Estimated by a model fitted to DFT

* Pm-3n Nb3Sn(100) on C2221 Y3TaO7(010): ML-predicted r2SCAN+rVV10 (remark: this method failed a lab check: work of separation) work of separation W<sub>sep</sub> 1.67 J/m^2
* Co<sub>2</sub>B(110) deposited on Li<sub>2</sub>Se(111): ML-predicted r2SCAN+rVV10 (remark: this method failed a lab check: work of separation) work of separation W<sub>sep</sub> 1.73 J/m^2
* HfSiS(001) deposited on Nb<sub>5</sub>N<sub>6</sub>(10-10): ML-predicted r2SCAN+rVV10 work of separation W<sub>sep</sub> 1.86 J/m^2
* Pm-3m ThRh3(100) on I4mm Pb2ZrTiO6(110) [perovskite (100)]: ML-predicted r2SCAN+rVV10 (remark: this method failed a lab check: work of separation) work of separation W<sub>sep</sub> 2.64 J/m^2
* CuPd(110) deposited on C49-structured TiSi<sub>2</sub>(001): ML-predicted r2SCAN+rVV10 (remark: this method has passed no lab check, and failed one on pairs that react) work of separation W<sub>sep</sub> 3.7 J/m^2
* ThS<sub>2</sub>(001) deposited on SnSe(100) (Pnma): ML-predicted r2SCAN+rVV10 work of separation W<sub>sep</sub> 0.54 J/m^2
* Fm-3m Rh2P(100) on Fd-3m ZrW2(111): ML-predicted r2SCAN+rVV10 work of separation W<sub>sep</sub> 6.11 J/m^2
* orthorhombic Ba₂ZnBi₂(010)/orthorhombic Ag₂BaSnSe₄(001) junction: ML-predicted r2SCAN+rVV10 work of separation W<sub>sep</sub> 0.63 J/m^2
* TaC(100) deposited on LiI(100): ML-predicted r2SCAN+rVV10 (remark: this method failed a lab check: work of separation) work of separation W<sub>sep</sub> 0.42 J/m^2
* Fe(100) deposited on Cu<sub>2</sub>GeTe<sub>3</sub>(121): ML-predicted r2SCAN+rVV10 work of separation W<sub>sep</sub> 2.25 J/m^2
* TiGe<sub>2</sub>(111) deposited on TiN(100): ML-predicted r2SCAN+rVV10 work of separation W<sub>sep</sub> 1.08 J/m^2
* P63/mmc Hf(0001) on I-42d CuBS2(101): ML-predicted r2SCAN+rVV10 (remark: this method failed a lab check: work of separation) work of separation W<sub>sep</sub> 3.06 J/m^2